Estimated by a model fitted to DFT

According to ML-r²SCAN+rVV10, ZrSi2(010) (Cmcm) grown on CaTiO3(010) (Pnma) (remark: this method failed a lab check: work of separation) has an interface separation energy of 3.02 J m⁻².